Every entry in this file is a machine-learned estimate of what the listed functional would return, not a calculated or measured result. Some random noise has been added.

Based on estimated HSE06, the neutral-pair binding energy (positive when the pair is more stable than its separate neutral parts) for monolayer WSe2 containing the Bi-on-Se substitution and an added Cu atom on top of the layer as nearest neighbours is estimated at 1.7 eV.
For the neutral-state binding energy for a single Si atom replacing O in the first coordination shell of As on the O sublattice in Hf0.5Zr0.5O2 in hafnia's polar orthorhombic form, with Hf and Zr in alternate (001) planes, the estimated HSE06 value is about 0.6 eV.
The short answer is that the estimated HSE06 binding energy for N at a site normally held by O and one F atom in place of a host O atom on neighbouring sites in HfSiO4 (I41/amd) (remark: all defects neutral) is 4.72 eV.
The neutral-pair binding energy that estimated HSE06 assigns to an extra Zn atom between lattice sites and substitutional S on the O site in adjacent positions in the α-Al2O3 lattice is about 0.0 eV.
